All results below come from a machine-learned surrogate that estimates what the named method would give; none is a calculation or measurement. Some random noise has been added.

For the neutral binding energy (referenced to the two isolated neutral defects, positive if pairing is favoured) for Te substituting for O in the first coordination shell of Sb at a site normally held by La in La2O3, the surrogate HSE06 value is 0.6 eV.
Here the binding energy (drop in energy from two distant neutral defects to one neutral pair) for a defect pair in 3C-SiC with a single Te atom replacing C next to an interstitial Mn atom is given by surrogate HSE06 as 0.3 eV.
For a complex of an empty Hf lattice site and Ge on the Zr sublattice at nearest-neighbour separation in Hf0.5Zr0.5O2 in hafnia's polar orthorhombic form, with Hf and Zr in alternate (001) planes (remark: all defects neutral), the pairwise binding energy expected from surrogate HSE06 is 0.0 eV.
If surrogate HSE06 is used for a single Ru interstitial in the first coordination shell of the N-on-O substitution in wurtzite ZnO, the resulting binding energy (neutral pair relative to its separate neutral parts, positive if bound) is 2.54 eV.
Method: surrogate HSE06; property: binding energy (cost of moving the two defects far apart, all species neutral); structure: a pair of adjacent defects in bulk 2H-WSe2 comprising one Zr atom in an interstitial position and an extra Cr atom between lattice sites; value: about 1.3 eV.
Note on an interstitial Co atom and one Sc atom in an interstitial position on neighbouring sites in 4H-SiC: defect-pair binding energy (all species neutral, positive for attraction) with surrogate HSE06 is 1.6 eV.
Q: What is the surrogate HSE06 pair binding energy (neutral charge states, negative if unbound) for the 1NN complex of one Cu atom in an interstitial position with the P-on-O substitution in litharge-type SnO? A: 1.3 eV.
For reference, the surrogate HSE06 pairing energy (isolated neutral defects minus neutral pair, positive if bound) for Hf0.5Zr0.5O2 in hafnia's polar orthorhombic form, with Hf and Zr in alternate (001) planes with the Hf vacancy sitting right next to Se occupying one O site is 5.7 eV.
